Machine-learning estimates, not calculations

| Crystal | Functional | Remark | Work of separation [J/m²] |
|---|---|---|---|
| I4/m Ti₄O₅(100) deposited on P4̄m2 InGaSb₂(001) [zincblende (100)] | ML-r2SCAN+rVV10 | this method failed a lab check: work of separation | 1.61 |
| Fddd titanium disilicide (111) deposited on P6̄2m tantalum nitride (101̄0) | ML-r2SCAN+rVV10 | - | 3.11 |
| Fm3̄m copper(110) deposited on P6̄m2 niobium nitride (101̄1) | ML-r2SCAN+rVV10 | - | 3.13 |
| P2₁2₁2 Pd₇Se₄(010) deposited on F4̄3m beryllium selenide (110) | ML-r2SCAN+rVV10 | this method failed a lab check: work of separation | 1.01 |